Surrogate-model predictions

| Crystal | Space group | System | Functional | Association energy for Be_{i} (q = 0) + Cr_{i} (q = 0) → (Be_{i}–Cr_{i}) (q = 0) (energy cost of separating the pair) [eV] |
|---|---|---|---|---|
| monoclinic HfO2 | P21/c | interstitial Be next to interstitial Cr | ML-estimated HSE | 0.74 |